crystal & symmetry & case & theory & remark & result \\
\hline
K2Ta4O11 & R-3c & interstitial Ta, in the growth that favours it most & ML-r2SCAN with HSE06 band edges & further charges may be stable & defect formation energy E^f for a mid-gap Fermi level -2.13 eV \\
Ga$_{2}$AlSe$_{3}$ & P$\bar{3}$1m, no. 162 & Se on the Ga site ($\mathrm{Se_{Ga}}$), defect formation energy minimized over growth conditions & ML-r2SCAN+rVV10 with HSE06 band edges & further charges may be stable & defect formation energy E^f for a mid-gap Fermi level 1.94 eV \\
pirquitasite (AZTS) & I$\bar{4}$, no. 82 & Cr atom occupying a Zn lattice site ($\mathrm{Cr_{Zn}}$), defect formation energy minimized over growth conditions & ML-r2SCAN with HSE06 band edges & further charges may be stable & defect formation energy E^f for a mid-gap Fermi level 1.03 eV \\
K$_{2}$AlH$_{4}$F & P4/mmm, no. 123 & S atom occupying a F lattice site ($\mathrm{S_{F}}$), defect formation energy minimized over growth conditions & ML-r2SCAN with HSE06 band edges & further charges may be stable & defect formation energy E^f for a mid-gap Fermi level 2.43 eV \\
Al$_{4}$InGa$_{4}$As$_{9}$ & Pnma, no. 62 & Ga on the In site ($\mathrm{Ga_{In}}$), defect formation energy minimized over growth conditions & ML-r2SCAN+rVV10 with HSE06 band edges & further charges may be stable & defect formation energy E^f for a mid-gap Fermi level -0.12 eV \\
Hg$_{3}$BeTe$_{4}$ & P$\bar{4}$3m, no. 215 & Hg on the Be site ($\mathrm{Hg_{Be}}$), defect formation energy minimized over growth conditions & ML-r2SCAN+rVV10 with HSE06 band edges & further charges may be stable & defect formation energy E^f for a mid-gap Fermi level -0.02 eV \\
AgIn$_{3}$Sb$_{2}$Te$_{2}$ & P$\bar{4}$m2, no. 115 & Co interstitial ($\mathrm{Co_{i}}$) & an ML model of the study of a defect (r2SCAN+rVV10, against HSE06's band edges) & further charges may be stable & energy of formation of the defect with the Fermi energy at the gap centre, in the growth limit that favours it 1.91 eV \\
MgAl2Se4 & C2/m & Se vacancy, in the growth that favours it most & ML-r2SCAN with HSE06 band edges & further charges may be stable & defect formation energy E^f for a mid-gap Fermi level 1.35 eV \\
BaIn$_{2}$O$_{4}$ & P2$_{1}$/c, no. 14 & Ge atom occupying an In lattice site ($\mathrm{Ge_{In}}$), defect formation energy minimized over growth conditions & ML-r2SCAN with HSE06 band edges & further charges may be stable & defect formation energy E^f for a mid-gap Fermi level -0.38 eV \\
Hg3CrO4S2 & P21/c & S vacancy, in the growth that favours it most & ML-r2SCAN+rVV10 with HSE06 band edges & further charges may be stable & defect formation energy E^f for a mid-gap Fermi level 0.74 eV \\
Pb2GaNbO6 & R3 & Ga on Pb's site, in the growth that favours it most & ML-r2SCAN with HSE06 band edges & further charges may be stable & defect formation energy E^f for a mid-gap Fermi level 1.44 eV \\
cubic Zn$_{2}$Ti$_{3}$O$_{8}$ & - & vanadium atom occupying a Zn lattice site, defect formation energy minimized over growth conditions & ML-r2SCAN with HSE06 band edges & further charges may be stable & defect formation energy E^f for a mid-gap Fermi level -1.60 eV \\
Ba$_{2}$BiO$_{4}$ & P1, no. 1 & Si atom occupying an O lattice site ($\mathrm{Si_{O}}$), defect formation energy minimized over growth conditions & ML-r2SCAN with HSE06 band edges & further charges may be stable & defect formation energy E^f for a mid-gap Fermi level 7.34 eV \\
SnGeO$_{4}$ & I4$_{1}$md, no. 109 & Cl atom occupying an O lattice site ($\mathrm{Cl_{O}}$), defect formation energy minimized over growth conditions & ML-r2SCAN with HSE06 band edges & further charges may be stable & defect formation energy E^f for a mid-gap Fermi level 1.54 eV \\
MgTi$_{3}$V$_{2}$Si$_{2}$O$_{16}$ & C2/m, no. 12 & H interstitial ($\mathrm{H_{i}}$) & an ML model of the study of a defect (r2SCAN, against HSE06's band edges, with one trapped carrier's self-interaction removed) & further charges may be stable & energy of formation of the defect with the Fermi energy at the gap centre, in the growth limit that favours it -0.61 eV \\
Sc$_{6}$WN$_{8}$ & Fm$\bar{3}$m, no. 225 & interstitial Sc ($\mathrm{Sc_{i}}$), defect formation energy minimized over growth conditions & ML-r2SCAN with HSE06 band edges & further charges may be stable & defect formation energy E^f for a mid-gap Fermi level 1.07 eV \\
ZnSiO3 & R3c & Al on Si's site & an ML model of the study of a defect (r2SCAN, against HSE06's band edges, with one trapped carrier's self-interaction removed) & further charges may be stable & energy of formation of the defect with the Fermi energy at the gap centre, in the growth limit that favours it -0.77 eV \\
BaZnAsF & P4/nmm, no. 129 & Pm atom occupying a Ba lattice site ($\mathrm{Pm_{Ba}}$), defect formation energy minimized over growth conditions & ML-r2SCAN with HSE06 band edges & further charges may be stable & defect formation energy E^f for a mid-gap Fermi level 0.04 eV \\
Ag$_{3}$SbSe$_{2}$S$_{2}$ & C2, no. 5 & C atom occupying a Sb lattice site ($\mathrm{C_{Sb}}$), defect formation energy minimized over growth conditions & ML-r2SCAN+rVV10 with HSE06 band edges & further charges may be stable & defect formation energy E^f for a mid-gap Fermi level 2.50 eV \\
GaP (gallium monophosphide) & P6$_{3}$mc, no. 186 & Zn atom occupying a Ga lattice site ($\mathrm{Zn_{Ga}}$), defect formation energy minimized over growth conditions & ML-r2SCAN with HSE06 band edges & further charges may be stable & defect formation energy E^f for a mid-gap Fermi level -0.21 eV \\
TbBi$_{2}$O$_{4}$Cl & P4/mmm, no. 123 & Tb on the Bi site ($\mathrm{Tb_{Bi}}$), defect formation energy minimized over growth conditions & ML-r2SCAN with HSE06 band edges & further charges may be stable & defect formation energy E^f for a mid-gap Fermi level 0.20 eV \\
Ba$_{2}$YTaO$_{6}$ (barium yttrium tantalate) & P2$_{1}$/c, no. 14 & Y on the Ba site ($\mathrm{Y_{Ba}}$), defect formation energy minimized over growth conditions & ML-r2SCAN with HSE06 band edges & further charges may be stable & defect formation energy E^f for a mid-gap Fermi level -0.03 eV \\
MgGaGeAs5S7 & P63/mmc & Cu on As's site & an ML model of the study of a defect (r2SCAN+rVV10, against HSE06's band edges) & further charges may be stable & energy of formation of the defect with the Fermi energy at the gap centre, in the growth limit that favours it 1.20 eV \\
MgMoO4 & C2/m & Li on Mg's site, in the growth that favours it most & ML-r2SCAN with HSE06 band edges & further charges may be stable & defect formation energy E^f for a mid-gap Fermi level 0.62 eV \\
LiNbBr$_{2}$ & R3m, no. 160 & vacant Li site ($\mathrm{Va_{Li}}$), defect formation energy minimized over growth conditions & ML-r2SCAN with HSE06 band edges & further charges may be stable & defect formation energy E^f for a mid-gap Fermi level -0.20 eV \\
Ca3Ga6Sn3Te3As2Se9 & C2/m & Al on Sn's site, in the growth that favours it most & ML-r2SCAN+rVV10 with HSE06 band edges & further charges may be stable & defect formation energy E^f for a mid-gap Fermi level 1.22 eV \\
Bi$_{2}$S$_{3}$ (bismuth sulphide) & Pnma, no. 62 & vacant S site ($\mathrm{Va_{S}}$), defect formation energy minimized over growth conditions & ML-r2SCAN+rVV10 with HSE06 band edges & further charges may be stable & defect formation energy E^f for a mid-gap Fermi level -0.02 eV \\
Y$_{2}$O$_{3}$ (yttrium sesquioxide) & Ia$\bar{3}$, no. 206 & Pd atom occupying an Y lattice site ($\mathrm{Pd_{Y}}$), defect formation energy minimized over growth conditions & ML-r2SCAN with HSE06 band edges & further charges may be stable & defect formation energy E^f for a mid-gap Fermi level 1.81 eV \\
LiZnGaAs2 & P-4m2 & Fe on Li's site, in the growth that favours it most & ML-r2SCAN+rVV10 with HSE06 band edges & further charges may be stable & defect formation energy E^f for a mid-gap Fermi level 0.89 eV \\
Lu2O2(O2) & C2/m & interstitial H & an ML model of the study of a defect (r2SCAN, against HSE06's band edges) & further charges may be stable & energy of formation of the defect with the Fermi energy at the gap centre, in the growth limit that favours it 0.97 eV \\
CdZnO2 & R-3m & interstitial Cd, in the growth that favours it most & ML-r2SCAN with HSE06 band edges & further charges may be stable & defect formation energy E^f for a mid-gap Fermi level 2.03 eV \\
KCuHf$_{2}$Se$_{5}$ & P4$_{1}$, no. 76 & Ta atom occupying a Hf lattice site ($\mathrm{Ta_{Hf}}$), defect formation energy minimized over growth conditions & ML-r2SCAN with HSE06 band edges & further charges may be stable & defect formation energy E^f for a mid-gap Fermi level 0.83 eV \\